Estimated by a model fitted to DFT

Calculations on a Mg-on-C substitution next to a Zr-on-C substitution (Mg_C–Zr_C) in 4H-SiC with surrogate HSE06 yield a pairing energy for EF at the VBM (energy released on pairing) of 0.43 eV. With ML-estimated HSE06, we obtain for an In-on-Hf substitution next to a Ni-on-Hf substitution (In_Hf–Ni_Hf) in monoclinic HfO2 a pairing energy for neutral pair from neutral constituents (energy released on pairing) of 0.66 eV. With ML-predicted HSE06, we obtain for a F-on-N substitution next to a La-on-Ga substitution (F_N–La_Ga) in wurtzite GaN a pairing energy for neutral pair from neutral constituents (energy released on pairing) of 1.1 eV.